PuCoC2 (Fm-3m) / ML-r2SCAN / ρ(300 K) 64 μΩ cm
Rb2NaTiF6 (Immm) / ML-r2SCAN+U and HSE06 / high-frequency dielectric constant ε∞ 2.08
amorphous Sb36Ge19Si8S37 / ML-r2SCAN+rVV10 (remark: a learned potential made the glass) / Young modulus 27.7 GPa
TaW4Si10 (I4/mmm) / ML-r2SCAN / plasma energy 3.22 eV
Rb2BePo2 (Ibam) / ML-r2SCAN+rVV10 / shear modulus of elasticity 8.3 GPa
β-titanium, dilute-limit Al incorporation / ML-r2SCAN / solution enthalpy referenced to the pure solute element -1.02 eV
Be5Au on GaN(10-10) / ML-r2SCAN / interfacial energy γ -0.12 J/m²
AgMnOCl (P4/nmm) / ML-HSE06 / estimated E_gap 1.83 eV